Estimated by a model fitted to DFT

ML-predicted r2SCAN+rVV10 predicts that yttrium diboride (10-11) grown on Cu<sub>2</sub>MgSiS<sub>4</sub>(010) (remark: this method failed a lab check: work of separation) has an interfacial work of separation of 1.42 J m-2.

ML-predicted r2SCAN+rVV10 gives FeNi<sub>3</sub>(100) grown on VIr<sub>3</sub>(100) an interfacial work of separation of 5.87 J m-2.

ML-predicted r2SCAN+rVV10 gives potassium hexachlorostannate (100) grown on magnesium hydride (110) an interfacial work of separation of 0.31 J m-2.

ML-predicted r2SCAN+rVV10 predicts that an iron(110)/4H-type silicon carbide (10−10) stack (remark: this method failed its lab check) has an interfacial work of separation of 3.66 J m-2.

ML-predicted r2SCAN+rVV10 gives scandium arsenide (100) grown on tin selenide (010) [Cmcm] (remark: this method failed a lab check: work of separation) an interfacial work of separation of 0.51 J m-2.

ML-predicted r2SCAN+rVV10 gives Fd-3m ZrMo2(110) on R-3m RbLaS2(10-14) (remark: this method failed a lab check: work of separation) an interfacial work of separation of 1.5 J m-2.

ML-predicted r2SCAN+rVV10 gives iridium oxide (100) grown on palladium sulfide (110) (remark: this method failed a lab check: work of separation) an interfacial work of separation of 1.65 J m-2.

ML-predicted r2SCAN+rVV10 gives AlInAs<sub>2</sub>(112) [zincblende (110)] grown on strontium stannate (001) an interfacial work of separation of 1.66 J m-2.

ML-predicted r2SCAN+rVV10 gives titanium carbide (100) grown on ruthenium diantimonide (010) (remark: this method failed a lab check: work of separation) an interfacial work of separation of 1.32 J m-2.

ML-predicted r2SCAN+rVV10 predicts that P42/n Zr3Ge(100) on R-3m CdCN2(01-12) (remark: this method failed a lab check: work of separation) has an interfacial work of separation of 2.25 J m-2.

ML-predicted r2SCAN+rVV10 gives 4H silicon carbide (11-20) grown on thallium tetrafluoroaluminate (001) an interfacial work of separation of 0.54 J m-2.

ML-predicted r2SCAN+rVV10 predicts that ZrRh<sub>3</sub>(111) grown on rhombohedral gallium oxide (01-12) (remark: this method failed a lab check: work of separation) has an interfacial work of separation of 2.48 J m-2.

ML-predicted r2SCAN+rVV10 predicts that zirconium digermanide (010) grown on dinickel silicide (001) has an interfacial work of separation of 3.54 J m-2.

ML-predicted r2SCAN+rVV10 predicts that a gallium(010)/N-terminated tungsten carbide-type tantalum nitride (10−12) stack (remark: this method has passed no lab check, and failed one on pairs that react) has an interfacial work of separation of 1.77 J m-2.

ML-predicted r2SCAN+rVV10 gives palladium(111) grown on platinum manganese (110) an interfacial work of separation of 4.06 J m-2.

ML-predicted r2SCAN+rVV10 gives CuAu(001) grown on La<sub>2</sub>TiO<sub>5</sub>(100) (remark: this method failed a lab check: work of separation) an interfacial work of separation of 1.44 J m-2.

ML-predicted r2SCAN+rVV10 predicts that Pnma TiB(101) on P63/mmc Mo2GaC(0001) has an interfacial work of separation of 5.1 J m-2.

ML-predicted r2SCAN+rVV10 predicts that tantalum(111) grown on silver bromide (100) (remark: this method failed a lab check: work of separation) has an interfacial work of separation of 2.53 J m-2.

ML-predicted r2SCAN+rVV10 gives lead zirconate (001) grown on zinc indium telluride (001) an interfacial work of separation of 0.94 J m-2.

ML-predicted r2SCAN+rVV10 gives a beryllium(0001)/nickel germanide (011) stack (remark: this method has passed no lab check, and failed one on pairs that react) an interfacial work of separation of 2.03 J m-2.

ML-predicted r2SCAN+rVV10 predicts that HfMo<sub>2</sub>(100) grown on Sr<sub>3</sub>SnO(100) has an interfacial work of separation of 2.67 J m-2.

ML-predicted r2SCAN+rVV10 predicts that YZn(111) grown on cubic carbon(111) (remark: this method failed a lab check: work of separation) has an interfacial work of separation of 4.1 J m-2.

ML-predicted r2SCAN+rVV10 predicts that dimolybdenum nitride (001) grown on manganese aluminum (001) has an interfacial work of separation of 3.52 J m-2.

ML-predicted r2SCAN+rVV10 gives Fm-3m Rh(110) on Pnma CaSnO3(001) (remark: this method failed a lab check: work of separation) an interfacial work of separation of 2.08 J m-2.